Q: What does ML-r²SCAN+rVV10 give for an orthorhombic Ba2La2GeSe2S(100) slab in Pmma?
A: The surface energy is 0.56 J/m².

Task: estimate the ML-r2SCAN result for rhombohedral Yb(OH)3 in R-3.
Answer: electron effective mass 41 electron masses

Task: estimate the ML-r2SCAN result for RbZr10O4Y8 in P21/m.
Answer: shear modulus 35.0 GPa

Task: estimate the ML-r²SCAN+rVV10 result for Ir(001) on TaB(111) (CrB structure) (remark: this method failed a lab check).
Answer: work of separation 5.79 J/m²

Task: estimate the ML-r2SCAN result for cubic CrPtFeSi in F-43m.
Answer: plasma frequency 2.37 eV

Task: estimate the ML-HSE06 result for tetragonal CaAg4SbTe6Au2Se12 in P-4m2.
Answer: estimated band gap 0.00 eV

Q: What does an ML model of a dielectric-dependent hybrid+SOC give for LaInO3/LaSc0.75Y0.25O3 on AgNbO3(001) (remark: this method failed a lab check)?
A: The electron barrier from the first layer into the second is 1.23 eV.

Task: estimate the ML model of a dielectric-dependent hybrid+SOC result for SrHf0.25Sn0.75O3/PbZrO3 on PbZr0.75Sn0.25O3(001) (remark: this method failed a lab check).
Answer: electron barrier from the first layer into the second -0.19 eV

Task: estimate the ML-r²SCAN, quasi-harmonic to first order result for rhombohedral Zr3CrCo8 in R3m.
Answer: mean linear thermal expansion at 300 K by r2SCAN 10.0 10⁻⁶/K

Task: estimate the ML-r2SCAN result for tetragonal Ca8Sn3IrO16 in I-4.
Answer: formation energy -2.55 eV per atom

Q: What does ML-r²SCAN+rVV10 with HSE06 band edges give for LaOBr(001) covered by Zn(0001)?
A: The electron barrier is 1.53 eV.

Q: What does ML-HSE06+SOC give for the In0.6875Al0.3125As0.875P0.125–In0.625Al0.375As0.1875P0.8125 heterointerface grown on AlAs0.875P0.125(001) (remark: this method failed a lab check)?
A: The electron barrier from the first layer into the second is 0.36 eV.

Q: What does ML-r2SCAN give for TaGe9 in Pmma?
A: The phonon-limited resistivity at 300 K is 48 μΩ cm.

Q: What does an ML model of a dielectric-dependent hybrid+SOC give for the SrZrO3–Pb0.5Ba0.5TiO3 heterointerface grown on NdScO3(001) (remark: this method failed a lab check)?
A: The hole barrier from the first layer into the second is -1.37 eV.

Q: What does ML-r2SCAN give for monoclinic Cs3Rb5BiF11 in C2?
A: The electron effective mass is 2.57 electron masses.

Task: estimate the ML-r2SCAN result for monoclinic AgP3O8 in C2/m.
Answer: bulk modulus 36.2 GPa